# Surrogate-model predictions

According to ML-r2SCAN+rVV10, a Co2MnSi(110) (Fm-3m)/aluminum tantalate (010) (Pbcn) stack (remark: this method failed a lab check) has a work of separation W_sep of 1.21 J m-2.
According to ML-r2SCAN+rVV10, a trichromium silicide (110) (Pm-3n)/zinc chromite (100) (Fd-3m) stack (remark: this method failed a lab check) has a work of separation W_sep of 3.64 J m-2.
At the ML-r2SCAN+rVV10 level, a RbErO2(0001) (R-3m)/CdZnTe2(100) (P-4m2) [zincblende (110)] stack (remark: this method failed a lab check) shows a work of separation W_sep of 0.22 J m-2.
According to ML-r2SCAN+rVV10, an yttrium disilicide (10-10) (P6/mmm)/boron nitride (110) (F-43m) stack (remark: this method failed a lab check) has a work of separation W_sep of 0.74 J m-2.
According to ML-r2SCAN+rVV10, P63/mmc AuSn(10-11) on I-42d CuGaS2(103), fit 2 (remark: this method failed a lab check) has a work of separation W_sep of 1.13 J m-2.
According to ML-r2SCAN+rVV10, a copper(111) (Fm-3m)/Ba5Nb4O15(0001) (P-3m1) stack (remark: this method failed a lab check) has a work of separation W_sep of 0.60 J m-2.
At the ML-r2SCAN+rVV10 level, a LiPd(10-11) (P-6m2)/indium phosphide (110) (F-43m) stack (remark: this method failed a lab check) shows a work of separation W_sep of 1.80 J m-2.
According to ML-r2SCAN+rVV10, a tungsten carbide (11-20) (P-6m2)/lanthanum gallate (110) (Pnma) stack (remark: this method failed a lab check) has a work of separation W_sep of 2.31 J m-2.
According to ML-r2SCAN+rVV10, a Ge2ON2(100) (Cmc2_1)/cuprous oxide (111) (Pn-3m) stack (remark: this method failed a lab check) has a work of separation W_sep of 2.20 J m-2.
At the ML-r2SCAN+rVV10 level, a niobium triselenide (10-1) (P2_1/m)/scandium oxysulfide (0001) (P6_3/mmc) stack (remark: this method failed a lab check) shows a work of separation W_sep of 0.31 J m-2.
At the ML-r2SCAN+rVV10 level, a gold(I) iodide (001) (P4_2/ncm)/scandium(III) selenide (111) (Fddd) stack (remark: this method failed a lab check) shows a work of separation W_sep of 0.23 J m-2.
According to ML-r2SCAN+rVV10, a calcium(111) (Fm-3m)/strontium sulfide (100) (Fm-3m) stack (remark: this method failed a lab check) has a work of separation W_sep of 0.52 J m-2.
According to ML-r2SCAN+rVV10, a Ta2AlC(0001) (P6_3/mmc)/strontium zirconate (11-20) (R3m) stack (remark: this method failed a lab check) has a work of separation W_sep of 2.18 J m-2.
At the ML-r2SCAN+rVV10 level, a thallium iodide (111) (Cmcm)/aluminum phosphide (110) (F-43m) stack (remark: this method failed a lab check) shows a work of separation W_sep of 0.51 J m-2.
According to ML-r2SCAN+rVV10, R-3m RbHoSe2(0001) on I4/mmm Ba4As2O(001) (remark: this method failed a lab check) has a work of separation W_sep of 0.28 J m-2.
At the ML-r2SCAN+rVV10 level, a hafnium diboride (0001) (P6/mmm)/gold(111) (Fm-3m) stack (remark: this method failed a lab check) shows a work of separation W_sep of 4.32 J m-2.
According to ML-r2SCAN+rVV10, an Y2MoO6(010) (C2/c)/lanthanum tantalate (100) (P2_1/c) stack (remark: this method failed a lab check) has a work of separation W_sep of 1.30 J m-2.
At the ML-r2SCAN+rVV10 level, an aluminum(111) (Fm-3m)/cesium hexachlorostannate (110) (Fm-3m) stack (remark: this method failed a lab check) shows a work of separation W_sep of 0.36 J m-2.
According to ML-r2SCAN+rVV10, a Zr2InN(0001) (P6_3/mmc)/strontium hydride (001) (Pnma) stack, coincidence cell 3 (remark: this method failed a lab check) has a work of separation W_sep of 1.64 J m-2.
At the ML-r2SCAN+rVV10 level, a Ru5Si3(100) (Pbam)/thallium bismuth sulfide (10-11) (R-3m) stack (remark: this method failed a lab check) shows a work of separation W_sep of 2.15 J m-2.
At the ML-r2SCAN+rVV10 level, a cesium(110) (Im-3m)/iron carbide (110) (Pnma) stack (remark: this method failed a lab check) shows a work of separation W_sep of 1.01 J m-2.
At the ML-r2SCAN+rVV10 level, Pnma Ba3GeO(010) on P63/mmc Mg(10-10), fit 3 (remark: this method failed a lab check) shows a work of separation W_sep of 1.01 J m-2.
According to ML-r2SCAN+rVV10, a zinc silicon arsenide (101) (I-42d)/LaPd3(100) (Pm-3m) stack (remark: this method failed a lab check) has a work of separation W_sep of 2.24 J m-2.
According to ML-r2SCAN+rVV10, a lanthanum(0001) (P6_3/mmc)/holmium monotelluride (100) (Fm-3m) stack (remark: this method failed a lab check) has a work of separation W_sep of 1.40 J m-2.